{"compound": "Ba8AsN5", "space_group": "I-4", "method": "ML-r²SCAN", "cohesive energy per atom [eV atom⁻¹]": 3.72}
{"compound": "TlSbTe2P2", "space_group": "P63mc", "method": "ML-r²SCAN+rVV10", "cohesive energy per atom [eV atom⁻¹]": 2.91}
{"compound": "MgLa3Zn4", "space_group": "Immm", "method": "ML-r²SCAN", "cohesive energy per atom [eV atom⁻¹]": 2.71}
{"compound": "ScRu2Sb", "space_group": "Fm-3m", "method": "ML-r²SCAN", "cohesive energy per atom [eV atom⁻¹]": 5.51}
{"compound": "Mg3Sc8Zn2In", "space_group": "Ia-3", "method": "ML-r²SCAN", "cohesive energy per atom [eV atom⁻¹]": 3.25}
{"compound": "Mg8Ga2Rh", "space_group": "Immm", "method": "ML-r²SCAN", "cohesive energy per atom [eV atom⁻¹]": 2.42}
{"compound": "K2Ba5TeF16", "space_group": "R-3m", "method": "ML-r²SCAN+rVV10", "cohesive energy per atom [eV atom⁻¹]": 4.87}
{"compound": "YNi2Pt", "space_group": "Pmn21", "method": "ML-r²SCAN", "cohesive energy per atom [eV atom⁻¹]": 5.37}
{"compound": "CsBr2F", "space_group": "Pnma", "method": "ML-r²SCAN", "cohesive energy per atom [eV atom⁻¹]": 2.50}
{"compound": "AgSm3Ti2Sb2O14", "space_group": "C2/m", "method": "ML-r²SCAN", "cohesive energy per atom [eV atom⁻¹]": 5.96}
{"compound": "V2Rh9Ir", "space_group": "P4/mmm", "method": "ML-r²SCAN", "cohesive energy per atom [eV atom⁻¹]": 5.74}
{"compound": "Pt5IrB4", "space_group": "P4/m", "method": "ML-r²SCAN", "cohesive energy per atom [eV atom⁻¹]": 6.27}
{"compound": "SeSI2O11", "space_group": "Pna21", "method": "ML-r²SCAN+rVV10", "cohesive energy per atom [eV atom⁻¹]": 3.32}
{"compound": "Sr2Ga2PN5", "space_group": "P21", "method": "ML-r²SCAN+rVV10", "cohesive energy per atom [eV atom⁻¹]": 4.72}
{"compound": "Ti4In2C", "space_group": "P-31m", "method": "ML-r²SCAN", "cohesive energy per atom [eV atom⁻¹]": 4.94}
{"compound": "Ba9NdEu2B6O18", "space_group": "P21", "method": "ML-r²SCAN", "cohesive energy per atom [eV atom⁻¹]": 6.12}
{"compound": "V2O5", "space_group": "P63/m", "method": "ML-r²SCAN", "cohesive energy per atom [eV atom⁻¹]": 5.78}
{"compound": "CdOsO4", "space_group": "Ama2", "method": "ML-r²SCAN", "cohesive energy per atom [eV atom⁻¹]": 4.54}
{"compound": "Ni4CeNp3N8", "space_group": "I4/mcm", "method": "ML-r²SCAN", "cohesive energy per atom [eV atom⁻¹]": 5.54}
{"compound": "InAuCl3", "space_group": "I4/mmm", "method": "ML-r²SCAN+rVV10", "cohesive energy per atom [eV atom⁻¹]": 2.85}
{"compound": "Pt4PdZnP", "space_group": "P4/mmm", "method": "ML-r²SCAN", "cohesive energy per atom [eV atom⁻¹]": 5.03}
{"compound": "Zr3Ti2Ru3NO5", "space_group": "P2/m", "method": "ML-r²SCAN", "cohesive energy per atom [eV atom⁻¹]": 6.82}
{"compound": "CdMgGa3As3Se2", "space_group": "Cmc21", "method": "ML-r²SCAN", "cohesive energy per atom [eV atom⁻¹]": 3.14}
{"compound": "Mg6Al2FeBi6Pd", "space_group": "C2/m", "method": "ML-r²SCAN", "cohesive energy per atom [eV atom⁻¹]": 2.66}